Provenance: each value below was estimated by a machine-learned model emulating the named method, and none was calculated or measured. Some random noise has been added.

This section concerns the O vacancy adjacent to one Cu atom in an interstitial position in SnO2, whose neutral-pair binding energy in ML-predicted HSE06 is about 1.44 eV.
What does ML-predicted HSE06 give for the binding energy of interstitial W as a nearest neighbour of Si substituting for Se in bulk 2H-WSe2 (remark: all defects neutral)? 2.06 eV.
Property: binding energy (drop in energy from two distant neutral defects to one neutral pair); system: a defect pair in anatase TiO2 with a vacancy left by a missing Ti atom next to C at a site normally held by O; ML-predicted HSE06 value: 5.3 eV.
We report the ML-predicted HSE06 pair binding energy (energy of the isolated neutral defects minus that of the neutral pair) for an interstitial Li atom and the F interstitial in adjacent positions in the polar orthorhombic HfO2 lattice as 4.34 eV.
With ML-predicted HSE06, the pairing energy (isolated neutral defects minus neutral pair, positive if bound) for an adsorbed Hf atom with a single Na atom replacing Mo as its nearest neighbour in monolayer MoS2 is 7.07 eV.
The entry for one H atom in an interstitial position adjacent to a single Bi atom replacing O in BeO (P63mc) (remark: all defects neutral) records the ML-predicted HSE06 binding energy as 4.0 eV.
